However they are worded, all statements below give machine-learned estimates of the named method's results, not calculations or measurements. Some random noise has been added.

Note that the ML-estimated HSE06 neutral-pair binding energy for the Pd_i defect captured by a single S vacancy in bulk 2H-MoS2 is about 2.2 eV.
[ML-estimated HSE06] The neutral complex binding energy for Mn on the Sr sublattice and a single Br atom replacing O in adjacent positions in the SrTiO3 (I4/mcm) lattice is 2.30 eV.
For the nearest-neighbour pair of C on the As sublattice and the Sb-on-As substitution in zinc-blende GaAs, the ML-estimated HSE06 pairing energy (isolated neutral defects minus neutral pair, positive if bound) is about 0.3 eV.
For a pair of adjacent defects in zircon, ZrSiO4 comprising the Al interstitial and the Y-on-Zr substitution, the ML-estimated HSE06 neutral-pair binding energy (positive when the pair is more stable than its separate neutral parts) is about 6.2 eV.
The ML-estimated HSE06 defect binding energy (pair and separate parts all uncharged, positive means bound) for Se on the As sublattice immediately neighbouring one Sr atom in place of a host B atom in zinc-blende BAs is 2.59 eV.
Entry for a pair of adjacent defects in HfSiO4 (I41/amd) comprising Ba on the Si sublattice and the V_Hf defect: ML-estimated HSE06 neutral-pair binding energy = about 4.3 eV.
Within ML-estimated HSE06, the association energy (energy released on pairing, with all species neutral) for Hf at a site normally held by La paired with Al occupying one La site at nearest-neighbour distance in La2O3 (P-3m1) comes to about 0.7 eV.
